These calculated values have been blurred a little, so none is exact.

Entry for a pair made of a phosphorus vacancy defect and sulfur at the phosphorus position in cubic GaP (remark: the host may rearrange around S_P–v_P(0); S_P–v_P can rearrange into a lower defect): approximate r2SCAN meta-GGA transition level above valence band (+2/0) = about 0.5 eV.
For the top of the highest hop in which the guest moves for diffusion of silicon-site phosphorus via silicon vacancies in C54 TiSi<sub>2</sub>, the approximate r2SCAN meta-GGA value is about 0.24 eV.
Our approximate r2SCAN meta-GGA estimate of the upper bound on the migration barrier (in all three dimensions) for In migration by the interstitial mechanism in HfZrO4 (Pc, ordered ferroelectric, charge +1) is about 1.87 eV.
For a pair made of an oxygen vacancy defect and niobium at the zirconium position in monoclinic ZrO<sub>2</sub> (P2<sub>1</sub>/c), approximate HSE06 hybrid DFT gives the binding energy (positive if they attract) (between neutral defects) as about 1.06 eV.
